{"formula": "Be2SnMoO6", "sg": "Cmmm", "case": "at 300 K", "xc": "ML-DFT-r2SCAN", "isotopically pure lattice thermal conductivity [W/(m K)]": 20.6}
{"formula": "La3SbO7", "sg": "C222, No. 21", "case": "temperature: 300", "xc": "ML-DFT-r2SCAN", "mean lattice thermal conductivity with one isotope of each element at 300 K by the Boltzmann equation in r2SCAN [W/(m K)]": 2.73}
{"formula": "CoLaO2(O2)", "sg": "Cm, No. 8", "case": "temperature: 300", "xc": "ML-DFT-r2SCAN", "mean lattice thermal conductivity with one isotope of each element at 300 K by the Boltzmann equation in r2SCAN [W/(m K)]": 5.6}
{"formula": "MgBiF5", "sg": "P-1, No. 2", "xc": "ML-DFT-r2SCAN", "mean lattice thermal conductivity with one isotope of each element at 300 K by the Boltzmann equation in r2SCAN [W/(m K)]": 1.81}
{"formula": "BaPdHfSe3", "sg": "Cmcm, No. 63", "case": "300 K", "xc": "ML-DFT-r2SCAN", "isotopically pure lattice thermal conductivity [W/(m K)]": 1.41}
{"formula": "La2Ni2O5", "sg": "P42/m, No. 84", "case": "300 K", "xc": "ML-r2SCAN+U", "isotopically pure lattice thermal conductivity [W/(m K)]": 10.5}
{"formula": "silver chromate", "sg": "I-42m, No. 121", "case": "300 K", "xc": "ML-r2SCAN+U", "isotopically pure lattice thermal conductivity [W/(m K)]": 0.80}
{"formula": "ReBr4", "sg": "P2/c", "case": "at 300 K", "xc": "ML-r2SCAN+rVV10", "isotopically pure lattice thermal conductivity [W/(m K)]": 0.91}
{"formula": "BeAl2Se3S", "sg": "C2, No. 5", "case": "temperature: 300", "xc": "ML-DFT-r2SCAN", "mean lattice thermal conductivity with one isotope of each element at 300 K by the Boltzmann equation in r2SCAN [W/(m K)]": 18.2}
{"formula": "Si3As4", "sg": "P2/c, No. 13", "case": "300 K", "xc": "ML-DFT-r2SCAN", "isotopically pure lattice thermal conductivity [W/(m K)]": 15.7}
{"formula": "Sc3Ag3P2S7", "sg": "P21/m, No. 11", "case": "300 K", "xc": "ML-r2SCAN+rVV10", "isotopically pure lattice thermal conductivity [W/(m K)]": 0.99}
{"formula": "lithium sulfide", "sg": "P43212, No. 96", "case": "300 K", "xc": "ML-DFT-r2SCAN", "isotopically pure lattice thermal conductivity [W/(m K)]": 4.7}
{"formula": "Ba3As4", "sg": "Fdd2, No. 43", "xc": "ML-DFT-r2SCAN", "mean lattice thermal conductivity with one isotope of each element at 300 K by the Boltzmann equation in r2SCAN [W/(m K)]": 1.14}
{"formula": "RbMgWN3", "sg": "Cmcm, No. 63", "case": "temperature: 300", "xc": "ML-DFT-r2SCAN", "mean lattice thermal conductivity with one isotope of each element at 300 K by the Boltzmann equation in r2SCAN [W/(m K)]": 8.8}
{"formula": "Al2(CN2)C", "sg": "P-4m2, No. 115", "case": "300 K", "xc": "ML-DFT-r2SCAN", "isotopically pure lattice thermal conductivity [W/(m K)]": 53}
{"formula": "lutetium hafnate", "sg": "Pca21, No. 29", "xc": "ML-DFT-r2SCAN", "mean lattice thermal conductivity with one isotope of each element at 300 K by the Boltzmann equation in r2SCAN [W/(m K)]": 2.17}
{"formula": "BaCaP4O12", "sg": "P21/c", "case": "temperature: 300", "xc": "ML-DFT-r2SCAN", "mean lattice thermal conductivity with one isotope of each element at 300 K by the Boltzmann equation in r2SCAN [W/(m K)]": 1.18}
{"formula": "HfTa2Co2CuInSn2", "sg": "Imm2, No. 44", "case": "300 K", "xc": "ML-DFT-r2SCAN", "isotopically pure lattice thermal conductivity [W/(m K)]": 10.8}
{"formula": "Na2K2B2O5", "sg": "Cmcm, No. 63", "xc": "ML-DFT-r2SCAN", "mean lattice thermal conductivity with one isotope of each element at 300 K by the Boltzmann equation in r2SCAN [W/(m K)]": 1.49}
{"formula": "Al4Cr3Ge5Te4S12", "sg": "C2/m, No. 12", "case": "300 K", "xc": "ML-r2SCAN+rVV10", "isotopically pure lattice thermal conductivity [W/(m K)]": 4.3}
{"formula": "MgGe2As5", "sg": "P-421m", "case": "at 300 K", "xc": "ML-DFT-r2SCAN", "isotopically pure lattice thermal conductivity [W/(m K)]": 4.9}
{"formula": "Cd2B2O5", "sg": "Cmc21", "case": "temperature: 300", "xc": "ML-DFT-r2SCAN", "mean lattice thermal conductivity with one isotope of each element at 300 K by the Boltzmann equation in r2SCAN [W/(m K)]": 2.70}
{"formula": "CsDyHgS3", "sg": "Cmcm, No. 63", "case": "300 K", "xc": "ML-r2SCAN+rVV10", "isotopically pure lattice thermal conductivity [W/(m K)]": 1.27}
{"formula": "C9H15NO", "sg": "P21, No. 4", "xc": "ML-DFT-r2SCAN", "mean lattice thermal conductivity with one isotope of each element at 300 K by the Boltzmann equation in r2SCAN [W/(m K)]": 1.52}
{"formula": "InAgSeS", "sg": "R3c, No. 161", "xc": "ML-r2SCAN+rVV10", "mean lattice thermal conductivity with one isotope of each element at 300 K by the Boltzmann equation in r2SCAN [W/(m K)]": 0.68}
{"formula": "Ba2AlSnSe2S3", "sg": "P212121", "case": "at 300 K", "xc": "ML-r2SCAN+rVV10", "isotopically pure lattice thermal conductivity [W/(m K)]": 0.80}
{"formula": "Fr2Cs3I4Cl", "sg": "Immm, No. 71", "case": "300 K", "xc": "ML-r2SCAN+rVV10", "isotopically pure lattice thermal conductivity [W/(m K)]": 0.37}
{"formula": "HfZnCdSeS3", "sg": "P-1, No. 2", "xc": "ML-DFT-r2SCAN", "mean lattice thermal conductivity with one isotope of each element at 300 K by the Boltzmann equation in r2SCAN [W/(m K)]": 2.96}
{"formula": "Er3Au3Sb4", "sg": "I-43d, No. 220", "case": "temperature: 300", "xc": "ML-DFT-r2SCAN", "mean lattice thermal conductivity with one isotope of each element at 300 K by the Boltzmann equation in r2SCAN [W/(m K)]": 1.21}
{"formula": "Sr2Ag2Te3", "sg": "C2/m", "xc": "ML-r2SCAN+rVV10", "mean lattice thermal conductivity with one isotope of each element at 300 K by the Boltzmann equation in r2SCAN [W/(m K)]": 0.63}
{"formula": "YMnInSe3", "sg": "Cmcm, No. 63", "case": "300 K", "xc": "ML-r2SCAN+rVV10", "isotopically pure lattice thermal conductivity [W/(m K)]": 0.71}
{"formula": "FeAuF6", "sg": "P-1, No. 2", "case": "300 K", "xc": "ML-r2SCAN+U+rVV10", "isotopically pure lattice thermal conductivity [W/(m K)]": 4.2}